Estimates from a network trained on simulations for known or invented materials

Ba4Si3Ge2S8O6 (P63/mcm)
functional: ML-r²SCAN and r²SCAN+rVV10
electronic permittivity: 3.85

orthorhombic titanium iron silicide (TiFe2Si2) (Pbcm)
functional: ML-r2SCAN
remark: without LO-TO splitting
top optical phonon: 480 cm-1

rhombohedral scandium aluminum cadmium sulfide (ScAl4Cd2S10) (R3), (01-12) slab
functional: ML-r²SCAN+rVV10
surface energy: 0.49 J/m2

hexagonal calcium indium phosphide (CaIn2P2) (P6_3/mmc), N at the P position (NP), at the chemical potential limit most favorable to the defect
functional: ML-r²SCAN with HSE06 band edges
remark: further charges may be stable
formation energy with Fermi level in mid gap: 1.29 eV

rhombohedral Sc4Co2Ni2MoRh5 (R-3m)
functional: ML-r2SCAN
predicted band gap: 0.00 eV

orthorhombic hafnium thorium chromium nitride (Hf7Th10Cr2N13) (Cmmm)
functional: ML-r2SCAN
phonon-limited resistivity at 300 K: 50 μΩ cm

rhombohedral Tl3Cd2Hg4I3F12 (R3m)
functional: ML-r²SCAN+rVV10
mean electron mass: 0.58 m_e

VSn2 on 6H-SiC(000-1)
functional: ML-r2SCAN
interface energy: 1.59 J/m²

Ta5Ge3N (P63/mcm), (10-10) surface
functional: an ML model of the study of adsorption in HSE06 (starting from r²SCAN+rVV10's structures)
adsorption energy of S by HSE06: -2.63 eV

orthorhombic magnesium zinc selenide (MgZnSe2) (Pmc2_1), Se on the Mg site (SeMg)
functional: ML-r²SCAN with HSE06 band edges
remark: further charges may be stable
transition level above valence band (+1/0): 0.73 eV

orthorhombic scandium gadolinium zirconium oxide (ScGdZrO5) (Amm2)
functional: ML-r2SCAN
predicted band gap: 4.13 eV

hexagonal calcium zinc silicide (CaZnSi) (P6_3mc)
functional: ML-r2SCAN
mean linear thermal expansion at 300 K: 14.4 ppm/K

Zr3Mn16Si5Ge3 (P21/m)
functional: ML-r2SCAN
energy of formation: -0.36 eV/atom

W0.42Ta0.26Y0.18Sc0.14O2.39 glass
functional: ML-r²SCAN with HSE06's shift
remark: a learned potential made the glass; this method failed a lab check
predicted Tauc gap: 4.32 eV

orthorhombic thallium cobalt titanium sulfide (TlCoTiS3) (Pmm2)
functional: ML-r²SCAN+D4
shear modulus: 22.7 GPa

lanthanum aluminate (11−20)–rhodium(111) interface
functional: ML-r²SCAN+rVV10 with HSE06 band edges
electron barrier: 2.03 eV